amorphous Sb84B16 oxide
functional: ML-DFT-r2SCAN
remark: a learned potential made the glass
DC dielectric constant: 14.1

CdAl2GeP4 (I-42m)
functional: ML-DFT-HSE06
estimated energy gap: 2.14 eV

Li2VCl4 (Cmmm, #65)
functional: ML-r2SCAN+U+rVV10
enthalpy of formation: -1.89 eV/atom

solid solution of scandium in cobalt at a temperature of 550 K
functional: ML-DFT-r2SCAN
ΔG_seg at grain boundaries: -0.81 eV

CaZn2BeO4 (I-42m, #121)
functional: ML-r2SCANh
remark: without LO-TO splitting
highest-frequency Γ mode without LO–TO splitting: 701 cm-1

Sr2Y2O5 (P-3m1, #164), neutral Sr monovacancy (V(Sr)), Sr-rich
functional: ML-DFT-r2SCAN
E_f: 8.30 eV

Bi4Ta3IO16 (P1, #1), Ca dopant on a Ta site (Ca(Ta)), growth conditions giving the lowest defect formation energy
functional: ML-r2SCAN with HSE06 band edges
remark: further charges may be stable
formation energy with the Fermi level at midgap: 1.25 eV

R-3m RbDyS2(0001) on I222 Ag2BaSnSe4(001)
functional: ML-r2SCAN+rVV10 with HSE06 band edges
remark: 4f levels left out
barrier height for holes going from RbDyS2 to Ag2BaSnSe4: 0.46 eV

NaCrSe2 (10-14) surface (R-3m, #166)
functional: ML-r2SCAN+rVV10
E_surf: 0.56 J m⁻²

β-Al0.75In0.5Ga0.75O3/β-Ga1.75Al0.25O3, coherently strained to (010)-oriented β-Al1.5Ga0.5O3
functional: an ML model of a dielectric-dependent hybrid + spin-orbit coupling
remark: this method failed a lab check
barrier height for electrons going from β-Al0.75In0.5Ga0.75O3 to β-Al0.25Ga1.75O3: 0.44 eV

Ge0.0625Si0.9375/Ge0.03125Si0.96875, coherently strained to (001)-oriented Si0.03125Ge0.96875
functional: ML-HSE06 + spin-orbit coupling
remark: this method failed a lab check
barrier height for electrons going from Si0.9375Ge0.0625 to Si0.96875Ge0.03125: -0.02 eV

ZrNi2Si2 on Si(110), with segregated Mg
functional: ML-r2SCAN with HSE06 band edges
remark: this method failed a lab check
electron barrier height: 0.43 eV